These notes report only estimates from a machine-learned model of what the named methods would give, not calculations or measurements. Some random noise has been added.

In the case of a single F interstitial as a nearest neighbour of the Ti_i defect in Si (Fd-3m), the binding energy (neutral pair relative to its separate neutral parts, positive if bound) from estimated HSE06 is 1.03 eV.
For the neutral-pair binding energy (positive when the pair is more stable than its separate neutral parts) for Si (Fd-3m) with Ca on the Si sublattice sitting right next to the Te-on-Si substitution, the estimated HSE06 value is 2.8 eV.
With exchange and correlation described by estimated HSE06, the capture energy (drop in energy on adding one neutral interstitial to the neutral cluster) for the complex formed when interstitial Li joins the B4V complex in silicon is 1.8 eV.
According to estimated HSE06, the defect binding energy (pair and separate parts all uncharged, positive means bound) for Br occupying one Si site next to Li at a site normally held by Ge in SiGe (F-43m) equals 3.3 eV.
For germanium with the Ru interstitial sitting right next to one Pd atom in place of a host Ge atom, the defect-pair binding energy (all species neutral, positive for attraction) expected from estimated HSE06 is 1.6 eV.
This section concerns W substituting for Ge paired with an interstitial N atom at nearest-neighbour distance in Ge, whose association energy (energy released on pairing, with all species neutral) in estimated HSE06 is 2.6 eV.
For the neutral-pair binding energy (positive when the pair is more stable than its separate neutral parts) for In substituting for Ge directly beside H on a host lattice site in Ge (Fd-3m), the estimated HSE06 value is 0.9 eV.
The estimated HSE06 complex binding energy (sum of the two neutral formation energies minus that of the neutral pair) for Cd substituting for Si with Cu at an interstitial site as its nearest neighbour in SiGe (F-43m) is 1.6 eV.
Question: For a single Zn atom replacing Ge immediately neighbouring Ca on the Ge sublattice in germanium, what is the binding energy (cost of moving the two defects far apart, all species neutral) in estimated HSE06? Answer: about 1.84 eV.
Using estimated HSE06, we find that the incremental binding energy (separate cluster and interstitial minus the combined complex, all neutral) for the defect in Ge made by adding B at an interstitial site to a vacant site bordered by four Ga in substitutional positions is 4.8 eV.
This section concerns the 1NN complex of an interstitial Ni atom with a single Fe atom replacing Si in silicon, whose neutral-pair binding energy (positive when the pair is more stable than its separate neutral parts) in estimated HSE06 is about 1.6 eV.
The entry for SiGe, ordered as zinc blende (the real alloy is random) containing Hf at a site normally held by Ge and substitutional In on the Si site as nearest neighbours records the estimated HSE06 complex binding energy (sum of the two neutral formation energies minus that of the neutral pair) as 0.0 eV.
Modelling the nearest-neighbour pair of substitutional Co on the Ge site and one Pt atom in an interstitial position in Ge (Fd-3m) with estimated HSE06, one finds that the complex binding energy (sum of the two neutral formation energies minus that of the neutral pair) is about 1.45 eV.
